# Values estimated by a neural network for possibly hypothetical materials

Calculations on the (1 1 0) face of Cs<sub>2</sub>GeCl<sub>4</sub> (Fmm2) with ML-r2SCAN+rVV10 yield a surface formation energy of 0.19 J/m2.
Calculations on the silver (100)/single-layer bismuth selenide junction with ML-r2SCAN+rVV10 with HSE06 band edges (remark: this method failed a lab check) yield a Schottky barrier height for electrons of -0.89 eV.
Calculations on Ba<sub>4</sub>Fe<sub>2</sub>WMoO<sub>12</sub> (C2) with ML-HSE06 yield an optical dielectric constant of 5.20.
With ML-r2SCAN, we obtain for the (110) surface of Fr3Ca3Te4Ir3O24 (P21) an E<sub>vac</sub> − E<sub>VBM</sub> of 4.65 eV.
With ML-HSE06, we obtain for the (1 0 0) face of Nb<sub>2</sub>MoO<sub>6</sub> (C2/m) (from the bulk band edges) an E<sub>vac</sub> − E<sub>VBM</sub> of 4.61 eV.
With ML-r2SCAN+rVV10 with HSE06 band edges, we obtain for the Fd-3m magnesium aluminate (100)/F-43m boron nitride (100) interface a valence band offset E<sub>v</sub>(MgAl<sub>2</sub>O<sub>4</sub>) − E<sub>v</sub>(BN) of -2.60 eV.
With ML-HSE06+SOC, we obtain for InGaP (In fraction 0.8125)/In<sub>0.1875</sub>Al<sub>0.4375</sub>Ga<sub>0.375</sub>Sb, coherently strained to (001)-oriented InAs (remark: this method failed a lab check) a valence band offset E<sub>v</sub>(In<sub>0.8125</sub>Ga<sub>0.1875</sub>P) − E<sub>v</sub>(In<sub>0.1875</sub>Al<sub>0.4375</sub>Ga<sub>0.375</sub>Sb) of -0.70 eV.
Calculations on the interface between copper (111) and zirconium carbide (001) (rock salt type) with ML-r2SCAN+rVV10 (remark: this method failed a lab check) yield an ideal work of separation (W<sub>sep</sub>) of 2.46 J/m2.
With ML-r2SCAN on a learned potential's paths, we obtain for Cu migration by the vacancy mechanism in Y2CuGe4O12 (P-1) (charge: 2, path: the easiest) an E<sub>mig</sub> of 1.81 eV.
With ML-r2SCAN+rVV10, we obtain for amorphous Ti54Ba35Zr6Si5 oxide (remark: a learned potential made the glass) a formation energy E<sub>f</sub> of -3.38 eV/atom.
With ML-r2SCAN with HSE06 band edges, we obtain for Si vacancy in BaBeSiO4 (Cm) (remark: further charges may be stable) a (0/+1) charge transition level above the VBM of 1.93 eV.
Calculations on a neutral vacant gold site in Cu<sub>5</sub>Au<sub>5</sub>In<sub>2</sub> (C2/m) (Au-rich) with ML-r2SCAN yield a ΔE<sub>f</sub> of 0.52 eV.